Surrogate-model predictions

When the Y_In-O_i complex in bixbyite In2O3 is calculated with ML-predicted HSE06 (remark: shallow levels aren't counted), the ε(+2/+1) measured down from the conduction band edge is 1.93 eV.
When a single Be atom replacing Ga with the Cl_i defect as its nearest neighbour in wurtzite GaN is calculated with ML-predicted HSE06, the neutral-state association energy is 3.73 eV.